Values estimated by a neural network

- (0 1 0) monoclinic Ge1 In2 N4 Sr1 surface (Pc): ML-r²SCAN+rVV10 VBM depth below vacuum 4.0 eV